Estimated by a model fitted to DFT

{"formula": "TaNi2 (001) (I4/mmm)/BaTiO3 (100) (P4mm)", "xc": "ML-estimated r2SCAN+rVV10", "remark": "this method failed a lab check: work of separation", "ideal work of separation (W_sep) [J/m²]": 2.24}
{"formula": "MgBr2 (0001) (P-3m1)/BaMg2P2 (0001) (P-3m1)", "xc": "ML-estimated r2SCAN+rVV10", "ideal work of separation (W_sep) [J/m²]": 0.26}
{"formula": "R-3m NaTlO2(10-14) on P63mc GaN(10-10)", "xc": "ML-estimated r2SCAN+rVV10", "ideal work of separation (W_sep) [J/m²]": 1.41}
{"formula": "HfO2 (100) (P4_2/nmc)/Ge2As2Te5 (0001) (P-3m1)", "xc": "ML-estimated r2SCAN+rVV10", "ideal work of separation (W_sep) [J/m²]": 0.52}
{"formula": "Au (001) in contact with LaGaO3 (120) (orthorhombic perovskite type)", "xc": "ML-estimated r2SCAN+rVV10", "remark": "this method failed a lab check: a work of adhesion's change between two substrates", "separation work [J/m²]": 0.89}
{"formula": "Pm-3m YMg(100) on Pnma YCuS2(100)", "xc": "ML-estimated r2SCAN+rVV10", "remark": "this method failed a lab check: work of separation", "ideal work of separation (W_sep) [J/m²]": 1.39}
{"formula": "P2/c InTaO4(110) on P41212 SiO2(001)", "xc": "ML-estimated r2SCAN+rVV10", "ideal work of separation (W_sep) [J/m²]": 2.2}
{"formula": "Zn (0001) (P6_3/mmc)/Ni3Si (111) (Pm-3m)", "xc": "ML-estimated r2SCAN+rVV10", "ideal work of separation (W_sep) [J/m²]": 2.88}
{"formula": "ZrC (100) (Fm-3m)/Si2N2O (110) (Cmc2_1)", "xc": "ML-estimated r2SCAN+rVV10", "remark": "this method failed a lab check: work of separation", "ideal work of separation (W_sep) [J/m²]": 1.72}
{"formula": "ZnTe (100) (F-43m)/SrMoO4 (001) (I4_1/a)", "xc": "ML-estimated r2SCAN+rVV10", "ideal work of separation (W_sep) [J/m²]": 0.39}
{"formula": "WN (0001) (P-6m2)/TiN (100) (Fm-3m)", "xc": "ML-estimated r2SCAN+rVV10", "ideal work of separation (W_sep) [J/m²]": 3.24}
{"formula": "CoPt (001) (P4/mmm)/TiIr3 (111) (Pm-3m)", "xc": "ML-estimated r2SCAN+rVV10", "ideal work of separation (W_sep) [J/m²]": 4.87}